Surrogate-model predictions

Calculations on I41/amd YSi2(103) on I4/mmm TiH2(101) with ML-predicted r2SCAN+rVV10 yield a work of separation of 1.6 J/m².